A machine-learned model estimated all of the following values to approximate the stated functional; they are not calculations or measurements. Some random noise has been added.

In the case of an overlayer of Cr(110) on rock salt-type VN(110) with an amount of N equivalent to 0.75 ML at the buried interface (remark: this method has passed no lab check, and failed one on pairs that react), the work of separation (relaxed, with the impurity staying on whichever surface gives the lower energy) from surrogate r2SCAN+rVV10 is 2.6 J/m2.
Within surrogate HSE06, the neutral-state binding energy for Ag substituting for Si immediately neighbouring Zr on a host lattice site in Si comes to 1.5 eV.
With exchange and correlation described by surrogate r2SCAN, the work of separation after relaxation for the Sr(111)/anti-CdI2-type Ta2C(01-11) junction incorporating 5.0e14 Ti atoms per square centimetre (remark: not checked against measurements) is about 1.59 J/m2.
The interstitial-to-cluster binding energy for interstitial H attached to a single Be4V defect in Ge (Fd-3m) (remark: all defects neutral), according to surrogate HSE06, is 2.0 eV.
With surrogate HSE06, the neutral-state binding energy for substitutional Sb on the In site immediately neighbouring the S_i defect in In0.5Ga0.5As, with In and Ga in alternate (001) planes (the real alloy is mostly random) is 0.4 eV.
Method: surrogate HSE06; property: pair stabilization energy (energy saved by combining two neutral defects into a neutral complex); structure: the Co_W substitutional defect directly beside the N adatom in monolayer WSe2; value: 1.2 eV.
Property: pair binding energy; system: a complex of Cr at a site normally held by W and an added O atom on top of the layer at nearest-neighbour separation in monolayer WS2 (remark: all defects neutral); surrogate HSE06 value: 1.4 eV.
